Formula  Symmetry  Case  Functional  Remark  Result
ordered ZnSe0.25S0.75  P-43m, #215  H dopant on a Se site  ML-HSE06  further charges may be stable  (+1/0) donor level above the valence band 2.20 eV
C9H8N2O7  Fdd2, #43  -  ML-r2SCAN  -  effective hole mass 11.5 m0
CaYCuTeSe2  Cmcm  Th on Ca's site  ML-HSE06  further charges may be stable  (+1/0) donor level above the valence band 1.36 eV
amorphous silicon-antimony-tellurium-sulfur (7 at.% Si, 68 at.% Sb, 13 at.% Te and 12 at.% S)  -  -  ML-r²SCAN with HSE06's shift  a learned potential made the glass; this method failed a lab check  estimated band gap energy by the Tauc method 0.31 eV
amorphous silicon-tellurium-selenium (26 at.% Si, 62 at.% Te and 12 at.% Se)  -  -  ML-r²SCAN+rVV10  a learned potential made the glass  gravimetric density 4.47 g/cm^3
Mo(110) deposited on SrMoO4(001) (scheelite structure)  -  -  ML-r²SCAN+rVV10 with HSE06 band edges  -  electron Schottky barrier 0.80 eV
R-3m CdCN2(01-12) on P63/mmc BN(0001)  -  -  ML-r²SCAN+rVV10  this method failed a lab check  separation work 0.36 J/m²
NdAl3Bi2O9  R-3  -  ML-r2SCAN  -  high-frequency dielectric constant 4.74